Approximate values: calculated results with some random noise added.

Applied to Si0.84375Ge0.15625/Si0.3125Ge0.6875 on Si0.25Ge0.75(110), approximate HSE06 with spin–orbit coupling gives the barrier height for holes going from Si0.84375Ge0.15625 to Si0.3125Ge0.6875 as -0.27 eV.
The barrier height for holes going from Al0.0625Ga0.9375N to AlN obtained with approximate HSE06 with spin–orbit coupling for Al0.0625Ga0.9375N/AlN on GaN(0001) (remark: this method failed a lab check: barrier for holes) is 0.48 eV.
The barrier height for holes going from In0.8125Ga0.1875Sb to InSb obtained with approximate HSE06 with spin–orbit coupling for the InxGa1−xSb (x = 0.8125)/indium antimonide interface on In0.8125Ga0.1875Sb(001) is 0.13 eV.
For the InxGa1−xP (x = 0.6875)/In0.375Ga0.625As0.0625P0.9375 interface on AlAs0.9375Sb0.0625(001), approximate HSE06 with spin–orbit coupling gives the barrier height for holes going from In0.6875Ga0.3125P to In0.375Ga0.625As0.0625P0.9375 as about -0.12 eV.
As for Ge/Zn0.5Cd0.25Mg0.25S0.6875Se0.3125 on Ge(110), the barrier height for holes going from Ge to Zn0.5Cd0.25Mg0.25S0.6875Se0.3125 with approximate HSE06 with spin–orbit coupling comes out at 1.92 eV.
The barrier height for holes going from AgTa0.5Nb0.5O3 to LaAl0.75Y0.25O3 for the AgTaxNb1−xO3 (x = 0.5)/LaAlxY1−xO3 (x = 0.75) interface on LaAl0.75Y0.25O3(001), according to approximate dielectric-dependent hybrid with spin–orbit coupling, is 0.61 eV.
Within the approximate HSE06 with spin–orbit coupling approximation, the barrier height for holes going from Al0.75Ga0.25As to In0.5Ga0.5P for the AlxGa1−xAs (x = 0.75)/InxGa1−xP (x = 0.5) interface on GaAs(001) takes the value -0.2 eV.
For the β-(InxGa1−x)2O3 (x = 0.125)/β-AlInxGa1−xO3 (x = 0.5) interface on β-In0.25Ga1.75O3(001) (remark: this method failed a lab check: barrier for holes), the barrier height for holes going from β-In0.25Ga1.75O3 to β-AlIn0.5Ga0.5O3 at the approximate dielectric-dependent hybrid with spin–orbit coupling level of theory is -0.26 eV.
Approximate HSE06 with spin–orbit coupling barrier height for holes going from GaAs0.625Sb0.375 to Al0.75Ga0.25As for the GaAs1−xSbx (x = 0.375)/AlxGa1−xAs (x = 0.75) interface on GaAs(001): 1.0 eV.
For reference, the approximate HSE06 with spin–orbit coupling barrier height for holes going from In0.3125Al0.6875Sb to Al0.9375Ga0.0625Sb for the InxAl1−xSb (x = 0.3125)/AlxGa1−xSb (x = 0.9375) interface on GaSb(001) is about 0.12 eV.
If you need the barrier height for holes going from Zn0.125Mg0.875S to ZnS0.6875Se0.3125 for the ZnxMg1−xS (x = 0.125)/ZnS1−xSex (x = 0.3125) interface on Zn0.5625Cd0.4375S(001), approximate HSE06 with spin–orbit coupling gives -1.2 eV.
Approximate HSE06 with spin–orbit coupling | the germanium/Si1−xGex (x = 0.875) interface on Si0.25Ge0.75(001) | barrier height for holes going from Ge to Si0.125Ge0.875 | about 0.06 eV
Our approximate HSE06 with spin–orbit coupling estimate of the barrier height for holes going from Si0.875Ge0.125 to Si0.1875Ge0.8125 for the Si1−xGex (x = 0.125)/Si1−xGex (x = 0.8125) interface on Si(001) is about -0.6 eV.
Checked the approximate HSE06 with spin–orbit coupling barrier height for holes going from In0.5Ga0.5As0.875Sb0.125 to In0.625Al0.125Ga0.25As for the In0.5Ga0.5As0.875Sb0.125/In0.625Al0.125Ga0.25As interface on AlP0.3125Sb0.6875(001) and got about 0.28 eV.
For reference, the approximate HSE06 with spin–orbit coupling barrier height for holes going from Al0.1875Ga0.8125As to In0.375Ga0.625P for Al0.1875Ga0.8125As/In0.375Ga0.625P on GaAs(001) is 0.24 eV.
Result for the zinc selenide/ZnxCd1−xSe (x = 0.75) interface on ZnSe(001), approximate HSE06 with spin–orbit coupling level, barrier height for holes going from ZnSe to Zn0.75Cd0.25Se: about -0.07 eV.
